We used a machine-learned model to estimate what the named method would give for every value below; these are not calculations or measurements. Some random noise has been added.

[ML-predicted HSE06 hybrid DFT] The Eb (neutral pair from neutral constituents, positive = bound) for interstitial N next to interstitial O in MgO (Fm-3m) is 1.6 eV.
As for a Cl interstitial neighboring an Au-for-Al substitution (Cl$_{\mathrm{i}}$–Au$_{\mathrm{Al}}$) in wurtzite AlN (#186), the pairing energy (neutral defects, positive = bound) with ML-predicted HSE06 hybrid DFT comes out at about 2.0 eV.
ML-predicted HSE06 hybrid DFT puts the association energy (positive means attraction) for neutral defects for the H$_\text{i}$-Cr$_\text{i}$ complex in zinc-blende SiGe (F$\bar{4}$3m, no. 216, chemically ordered alloy) at about 1.4 eV.
The short answer is that the ML-predicted HSE06 hybrid DFT association energy (positive = bound) for neutral pair from neutral constituents for a tantalum interstitial defect paired with a lithium interstitial defect (Ta(i)–Li(i)) in germanium is 0.93 eV.
If you need the binding energy (positive if they attract) (between neutral defects) for O on Si's site next to Zn on Si's site in diamond cubic Si (Fd-3m), ML-predicted HSE06 hybrid DFT gives 2.19 eV.
Note on substitutional aluminum on the Si site at an interface site in the Er<sub>5</sub>Si<sub>3</sub> (Mn5Si3 type)/Si(100) stack (remark: an idealized interface): dopant segregation energy (best interface site relative to the semiconductor interior, negative if the interface is preferred) with ML-predicted r2SCAN meta-GGA is -1.11 eV.
ML-predicted HSE06 hybrid DFT predicts the pairing energy for neutral pair from neutral constituents (> 0 is attractive) for the iron-gold pair (Fe_Si–Au_i) in zinc-blende SiGe (atomically ordered alloy) to be 2.34 eV.
Result for Sc_i-Mn_Ge in zincblende SiGe (ordered alloy phase), ML-predicted HSE06 hybrid DFT level, binding energy for neutral defects (> 0 is attractive): 2.3 eV.
For an interface between SrGe and Si(110) containing one tin atom in place of a host Si atom (remark: an idealized interface), the segregation energy (negative when the best interface site is more stable than a site inside the semiconductor) expected from ML-predicted r2SCAN meta-GGA is -0.8 eV.
If ML-predicted r2SCAN meta-GGA is used for chromium at an interstitial site in the interfacial region of ScGe/Ge(100) (remark: an idealized interface), the resulting best-site segregation energy (interface minus semiconductor interior) is -2.0 eV.
The entry for the Ag(111)/rutile-type IrO<sub>2</sub>(110) interface with 4.3 atoms/nm² of magnesium (remark: this method has passed no lab check, and failed one on pairs that react) records the ML-predicted r2SCAN+rVV10 work of adhesion (energy per area to part the interface into relaxed surfaces, leaving the impurity where the energy is lower) as about 1.7 J m⁻².
Checked the ML-predicted r2SCAN meta-GGA relaxed interfacial work of separation for Ga(010) bonded to fluorite-type ThO<sub>2</sub>(110) with oxygen at a dose of 7.2e14 cm^-2 in between (remark: not checked against measurements) and got 1.02 J m⁻².
The ML-predicted HSE06 hybrid DFT interstitial-to-cluster binding energy for a single chlorine interstitial held at a cluster of two Be substituted next to a vacancy in diamond cubic silicon (Fd-3m) (remark: all defects neutral) is 4.7 eV.
ML-predicted HSE06 hybrid DFT defect binding energy (pair and separate parts all uncharged, positive means bound) for the aluminum adatom next to zinc at a site normally held by Te in ML MoTe<sub>2</sub>: 1.2 eV.
The ML-predicted r2SCAN meta-GGA functional places the work of adhesion (energy per area to part the interface into relaxed surfaces, leaving the impurity where the energy is lower) for a layer of TiN(001) on a substrate of caesium chloride-type RuSi(110) with 0.38 ML of carbon sandwiched between them (remark: not checked against measurements) at about 1.5 J m⁻².
Based on ML-predicted HSE06 hybrid DFT, the complex binding energy (energy cost of separating the pair) for neutral pair from neutral constituents for the (Ti(Si)–Ti(i)) defect complex in silicon-I is estimated at 1.55 eV.
The ML-predicted HSE06 hybrid DFT prediction for the binding energy for neutral defects (> 0 is attractive) of a pair made of a germanium monovacancy and nitrogen replacing silicon in zinc-blende Si0.5Ge0.5 (ordered arrangement of the alloy atoms) is 1.3 eV.
